Values estimated by a neural network for materials that may not exist.

Formula, Symmetry, Case, Theory, Remark, Result
PmInS3, P2/m, F on the S site, ML-HSE06, further charges may be stable; 4f levels left out, transition level above valence band (+1/0) 2.3 eV
V3Mn2Al2, R-3m, "neutral vacant Mn site, in the manganese-rich limit", ML-r²SCAN, -, formation energy 1.8 eV
Mg2SiAg4GeS8, P21, (10-1) surface, ML-r2SCAN+rVV10, -, ionization energy 5.8 eV
Ag(100)/Sb2Te3 monolayer, -, -, ML-r2SCAN+rVV10 with HSE06 band edges, this method failed a lab check, electron barrier -0.3 eV
MgV2O4, P-1, -, ML-r2SCAN+U, -, formation energy -2.7 eV per atom
R-3m KErS2(0001)/I-42d CuInS2(101) interface, -, -, ML-r2SCAN+rVV10 with HSE06 band edges, 4f levels left out, valence offset (film less substrate) 1.0 eV
Li3Ir2V3 (114), I4/mmm, -, ML-RPBE, -, adsorption energy of N by RPBE -1.7 eV
melt-quenched amorphous Al2O3-SiO2-GeO2 (molar ratio 33.3:38.7:28), -, -, ML-r2SCAN+rVV10, a learned potential made the glass, Young's modulus 93 GPa
melt-quenched amorphous Al2O3-SiO2-TiO2 (molar ratio 40.8:49.3:9.9), -, -, an ML model of a learned potential, -, density 2.6 g/cm³
I41/amd ZrSiO4(100) on a Pnma MoO3(100) substrate, -, -, ML-r2SCAN+rVV10, this method failed a lab check, work of separation 0.3 J/m²
BaZn(CO3)F2, P63/m, O on F's site, ML-r2SCAN with HSE06 band edges, further charges may be stable, transition level above valence band (+1/0) 0.9 eV
PrAgSnSb (001), P4/nmm, -, ML-r²SCAN, -, work function 4.6 eV